Machine-learning estimates, not calculations

Q: What does ML-HSE06 give for a lithium atom occupying a hafnium site next to a missing oxygen atom in monoclinic HfO2 (P21/c) (remark: shallow levels aren't counted)?
A: The thermodynamic +2/+1 level above the valence band is 0.62 eV.

Task: estimate the estimated HSE06 result for Ba in place of one Al atom paired with Si replacing an Al atom in α-Al2O3 (remark: shallow levels aren't counted).
Answer: location of ε(+1/0) above the valence band edge 1.25 eV

Q: What does surrogate HSE06 give for the V_Si-K_i pair in 4H-SiC (P63mc) (remark: shallow levels aren't counted)?
A: The (-1/-2) level measured from the valence band maximum is 2.09 eV.

Q: What does estimated HSE06 give for substitutional Sb on the Si sublattice beside Pd on the Si site in silicon (remark: shallow levels aren't counted)?
A: The energy of the 0/-1 transition above the valence band top is 1.01 eV.

Task: estimate the ML-HSE06 result for the Fe_i defect directly beside one Mg atom in place of a host Sr atom in tetragonal SrTiO3 (remark: shallow levels aren't counted).
Answer: (+3/+2) level measured from the valence band maximum 1.24 eV

Task: estimate the ML-predicted HSE06 result for Ge on La's site next to Zr on La's site in rhombohedral perovskite LaAlO3 (remark: shallow levels aren't counted).
Answer: E(+2/0) − E_VBM 3.45 eV

Task: estimate the ML-estimated HSE06 result for strontium in place of one indium atom next to a Zn_In substitution in bixbyite In2O3 (remark: shallow levels aren't counted).
Answer: thermodynamic -1/-2 level above the valence band 1.5 eV

Q: What does ML-estimated HSE06 give for Sc on Si's site next to a vacancy of N in beta-Si3N4 (P63/m) (remark: shallow levels aren't counted)?
A: The ε(+2/0) − E_V is 1.06 eV.